A fitted model's guesses for known or invented materials:

orthorhombic Sr2MnTeO6 (space group #69) by ML-r2SCAN+U => hole mass 1.7 m_e
trigonal CeHICl (space group #164) by ML-r2SCAN+rVV10 => hole mass 24 m_e
monoclinic Ba2GaTaO6 (space group #14) by ML-r2SCAN+U => hole mass 2.6 m_e
triclinic C16H18OSe (space group #2) by ML-r2SCAN+rVV10 => hole mass 8 m_e
triclinic O4H4AgIN2S (space group #2) by ML-r2SCAN+rVV10 => hole mass 4 m_e
monoclinic Ba2CeSbO6 (space group #12) by ML-r2SCAN+U => hole mass 25 m_e
monoclinic BaBi2La4O10 (space group #14) by ML-r2SCAN => hole mass 2.7 m_e
triclinic TlRu11O44(IO3) (space group #1) by ML-r2SCAN => hole mass 18 m_e
Na5LiCl6 (space group C2/m) by ML-r2SCAN => hole mass 3.1 m_e
triclinic Ac8Hf4I11F33 (space group #1) by ML-r2SCAN => hole mass 2.7 m_e
rhombohedral ScBr3 (scandium(III) bromide) (space group #148) by ML-r2SCAN+rVV10 => hole mass 1.4 m_e
tetragonal Tl6SI4 (space group #128) by ML-r2SCAN+rVV10 => hole mass 0.4 m_e
orthorhombic La3TaO7 (space group #63) by ML-r2SCAN => hole mass 2.2 m_e
orthorhombic CuPdCl4 (space group #55) by ML-r2SCAN+rVV10 => hole mass 4 m_e
monoclinic Cu2CaSnSe3S (space group #8) by ML-HSE06 + spin-orbit coupling => hole mass 0.9 m_e
Ca7La5Os4O24 (space group P1) by ML-r2SCAN => hole mass 12 m_e
monoclinic C16H16CdN6O8 (space group #11) by ML-r2SCAN+rVV10 => hole mass 8 m_e
triclinic Tl2Te3O7 (space group #2) by ML-r2SCAN => hole mass 3.1 m_e
orthorhombic AgLi3S2 (space group #72) by ML-r2SCAN => hole mass 0.8 m_e
rhombohedral Rb2PbMoO6 (space group #146) by ML-r2SCAN => hole mass 8 m_e
triclinic CaAgPdF6 (space group #1) by ML-r2SCAN => hole mass 9 m_e
LuTaO4 (space group Pnc2) by ML-r2SCAN => hole mass 3 m_e
tetragonal Tl5CdHBr3F5 (space group #141) by ML-r2SCAN+rVV10 => hole mass 1.6 m_e
triclinic AcAl2O4I (space group #2) by ML-r2SCAN => hole mass 1.3 m_e
ReH7C2Te5 (space group P-1) by ML-r2SCAN+rVV10 => hole mass 1.2 m_e
monoclinic Ag2Mg3F8 (space group #12) by ML-r2SCAN => hole mass 11 m_e
tetragonal YSF (yttrium sulfofluoride) (space group #129) by ML-r2SCAN => hole mass 0.7 m_e
orthorhombic SbAlSe (space group #62) by ML-HSE06 with spin-orbit coupling where it matters, averaged at 300 K, over all directions => mean hole mass in HSE06 0.6 mₑ
tetragonal KLiCo2O3 (space group #136) by ML-r2SCAN => hole mass 6 m_e
triclinic NaBePO4 (sodium beryllium phosphate) (space group #2) by ML-r2SCAN => hole mass 6 m_e
orthorhombic BiAuSc2O6 (space group #73) by ML-r2SCAN+rVV10 => hole mass 1.9 m_e
monoclinic Na6Co2V4O15 (space group #13) by ML-r2SCAN+U => hole mass 11 m_e